Machine-learning estimates, not calculations

crystal & space group & system & method & remark & result \\
\hline
In0.5Ga0.5As, with In and Ga in alternate (001) planes (the real alloy is mostly random) & - & Cu_Ga-Si_As complex & estimated HSE06 & - & association energy for Cu_Ga(0) + Si_As(-1) → Cu_Ga–Si_As(-1) 0.38 eV \\
2H-WSe2 & - & Li interstitial beside a C interstitial & estimated HSE06 & - & fixed-charge binding energy for C_i(0) + Li_i(+1) → C_i–Li_i(+1) 0.49 eV \\
germanium & - & Si_Ge substitutional defect paired with substitutional Te on the Ge site at nearest-neighbour distance & estimated HSE06 & - & equilibrium binding energy at the conduction band's bottom -0.08 eV \\
SiC & - & +1 state of Sc on C moving with a neighbouring V_C, 4H & estimated HSE06 & - & activation energy for migration 5.94 eV \\
zircon, ZrSiO4 & - & Re_i in charge state +3 & ML-estimated r2SCAN & - & hopping barrier for long-range diffusion 1.21 eV \\
α-quartz SiO2 & - & tin on the silicon site next to a missing oxygen atom & ML-estimated HSE06 & - & complex binding energy for total charge -2 2.14 eV \\
monoclinic HfO2 & - & nearest-neighbor pair of interstitial N and Ba replacing a Hf atom & ML-predicted HSE06 & - & binding energy (positive if they attract) (Ba_Hf(-2) + N_i(+1) → Ba_Hf–N_i(-1)) 1.45 eV \\
wurtzite GaN & - & C on Ga's site next to interstitial Cu & surrogate HSE06 & shallow levels aren't counted & ε(+2/0) referenced to the valence band edge 2.13 eV \\
β-Ga2O3 & - & Cr_i-Mn_i pair & ML-estimated HSE06 & - & binding energy with the Fermi level at mid-gap -0.84 eV \\
θ-Al2O3 & C2/m & interstitial chromium beside substitutional silicon on the aluminum sublattice & ML-estimated HSE06 & - & energy lowering upon pairing, Si_Al(+1) + Cr_i(0) → Si_Al–Cr_i(+1) 0.48 eV \\
hexagonal La2O3 & - & B on the La sublattice in the first coordination shell of C on the O sublattice & ML-predicted HSE06 & shallow levels aren't counted & distance of the +4/+2 level below the conduction band 2.33 eV \\
diamond cubic Si & Fd-3m & single N atom replacing Si and Pd substituting for Si on neighbouring sites & ML-HSE06 & - & binding energy (positive if they attract) (between neutral defects) 1.55 eV \\
wurtzite BeO & - & nearest-neighbour pair of the V_O defect and Sc on the Be sublattice & ML-predicted HSE06 & - & binding energy (positive if they attract) (Sc_Be(+1) + v_O(0) → Sc_Be–v_O(+1)) 1.61 eV \\
zinc-blende CdTe & - & Ta atom at an interstitial site in charge state +4 & ML-predicted r2SCAN & - & energy barrier for diffusion (excluding formation) 1.43 eV \\
MoS2 & P63/mmc & 0 state of mobile interstitial P, bulk 2H & ML-predicted r2SCAN & - & rate-limiting migration barrier 0.98 eV \\
orthorhombic Si2N2O & - & nearest-neighbour pair of an extra Li atom between lattice sites and the Li interstitial & ML-HSE06 & shallow levels aren't counted & transition level above valence band (+2/0) 3.8 eV \\